A fitted model's guesses for materials that may not exist (not first-principles results)

We ran ML-r2SCAN on trigonal Rb2Al4O7 (#162) and found that its estimated band gap is 5.3 eV.